Machine-learning estimates, not calculations

4H-SiC (#186), interstitial Co neighboring a substitutional As impurity at the Si site; surrogate HSE06; association energy for (As(Si)-Co(i))^• formed from As(Si)^• + Co(i)^× (positive = bound) 0.11 eV
monoclinic HfO2 (P21/c), I on O's site next to S on O's site; ML-predicted HSE06; association energy for (I(O)-S(O))^• formed from I(O)^• + S(O)^× (positive = bound) 0.65 eV